Machine-learning estimates, not calculations

At the surrogate HSE06 hybrid DFT level, the (Cu_Hf + Na_Hf) complex in ferroelectric orthorhombic hafnium dioxide (remark: shallow levels aren't counted) shows a (0/−) level relative to the valence band maximum of 0.98 eV. According to ML-predicted HSE06 hybrid DFT, the (Fe_Zn + S_O) complex in zinc(II) oxide (remark: shallow levels aren't counted) has a (2+/+) level relative to the valence band maximum of 0.06 eV. According to ML-predicted HSE06 hybrid DFT, the (C_Ga + C_O) complex in beta-gallia (C2/m) (remark: shallow levels aren't counted) has a (0/−) level relative to the valence band maximum of 3.38 eV.